This document contains no calculations or measurements, only machine-learned estimates of what each named method would give. Some random noise has been added.

The ML-DFT-r2SCAN value of the relaxed adhesion energy (work per area to split the interface, minimized over which surface keeps the impurity) for Ag (001) in contact with tugarinovite-structured WO2 (111) across an interface containing 2.7e14 F atoms per square centimetre (remark: not checked against measurements) is 0.5 J/m2.
System: Au (111) bonded to α-MoB-structured WB (112) with 6.1 B atoms per square nanometre in between (remark: this method has passed no lab check, and failed one on pairs that react); functional: ML-r2SCAN+rVV10; work of separation after relaxation: 2.7 J/m2.
For reference, the ML-r2SCAN+rVV10 relaxed separation work for the interface between Fe (110) and rock salt-structured HfC (001) containing 5.3e14 Cl atoms per square centimetre (remark: this method has passed no lab check, and failed one on pairs that react) is about 0.37 J/m2.
For the Ce (001)-on-C40-structured TaSi2 (10-11) interface carrying H at an areal density of 12.6 nm^-2 (remark: this method has passed no lab check, and failed one on pairs that react), the ML-r2SCAN+rVV10 relaxed separation work (lower of the values for leaving the impurity on the film or on the substrate) is about 2.64 J/m2.
The relaxed adhesion energy (work per area to split the interface, minimized over which surface keeps the impurity) that ML-r2SCAN+rVV10 assigns to Mo (110) bonded to HfO2 (111) (baddeleyite type) with H at 2.1 atoms per nm² in between (remark: this method failed a lab check: a work of adhesion's change between two substrates) is 1.6 J/m2.
The relaxed separation energy per unit area obtained with ML-r2SCAN+rVV10 for an overlayer of Ag (111) on HfO2 (101) (tetragonal zirconia type) with 2/3 ML of Cl at the buried interface (remark: this method failed a lab check: a work of adhesion's change between two substrates) is 0.6 J/m2.
What does ML-DFT-r2SCAN give for the relaxed adhesion energy (work per area to split the interface, minimized over which surface keeps the impurity) of the interface between Nb (110) and BaO-terminated cubic perovskite-structured BaTiO3 (001) containing a sheet density of 8.4e14 S atoms per cm² (remark: not checked against measurements)? about 0.62 J/m2.
If ML-r2SCAN+rVV10 is used for the TiN (001)/N-terminated ε-Fe2N-structured Ta2N (-12-11) boundary decorated with Cl at an areal density of 11.8 nm^-2 (remark: this method has passed no lab check, and failed one on pairs that react), the resulting relaxed work of adhesion is 1.3 J/m2.
ML-r2SCAN+rVV10 | the Ca (111)/N-terminated ε-Fe2N-structured Ta2N (11-21) stack with an amount of Cl equivalent to 1/2 ML between the layers (remark: this method has passed no lab check, and failed one on pairs that react) | relaxed work of separation (cost per unit area of detaching the film, with the impurity on the more favourable face) | 1.7 J/m2
Our ML-r2SCAN+rVV10 estimate of the work of adhesion (energy per area to part the interface into relaxed surfaces, leaving the impurity where the energy is lower) for the Pd (111)/anti-CdI2-structured Ta2C (01-12) junction incorporating C at 0.86 monolayer coverage (remark: this method has passed no lab check, and failed one on pairs that react) is about 2.9 J/m2.
For tugarinovite-structured MoO2 (100) covered first with 4.6e14 atoms/cm² of F and then with Sn (100) (remark: not checked against measurements), the work of separation after relaxation at the ML-DFT-r2SCAN level of theory is 0.1 J/m2.
Question: For anti-CdI2-structured Nb2C (01-11) covered first with N at an areal density of 2.3 nm^-2 and then with Ir (001) (remark: not checked against measurements), what is the film-substrate work of separation (including relaxation, with the impurity remaining on the surface where it is more stable) in ML-DFT-r2SCAN? Answer: 3.63 J/m2.
The ML-DFT-r2SCAN relaxed separation energy per unit area for the interface between Pb (001) and anti-rutile-structured Ti2N (111) containing 0.62 ML of C (remark: not checked against measurements) is 0.9 J/m2.
Using ML-r2SCAN+rVV10, we find that the film-substrate work of separation (including relaxation, with the impurity remaining on the surface where it is more stable) for rhenium diboride-structured ReB2 (10-10) covered first with Mg at 0.38 monolayer coverage and then with Al (001) (remark: this method has passed no lab check, and failed one on pairs that react) is 2.50 J/m2.
Method: ML-DFT-r2SCAN; property: relaxed film-substrate work of separation; structure: Al (111) on rock salt-structured HfC (110) with an amount of P equivalent to 2/3 ML trapped beneath the film (remark: not checked against measurements); value: 1.09 J/m2.
The ML-r2SCAN+rVV10 number for the interfacial work of separation of RuAl (110) on Hf-terminated orthorhombic perovskite-structured SrHfO3 (101) with N at 10.5 atoms per nm² between them (remark: this method failed a lab check: a work of adhesion's change between two substrates) is 1.0 J/m2.
